ML-r2SCAN gives Ca4SeO3 [P2/c, no. 13] a Debye temperature from the mean phonon frequency of 486 K.

ML-r²SCAN+rVV10 shifted to the HSE06 gap predicts that Rb2LiGdBr6 [Fm-3m] has a Vd of 41.0.